Machine-learning estimates, not calculations

Task: estimate the surrogate HSE06 result for Na substituting for Zn directly beside the Mg-on-Zn substitution in zinc-blende ZnS.
Answer: pair binding energy at total charge -1 0.01 eV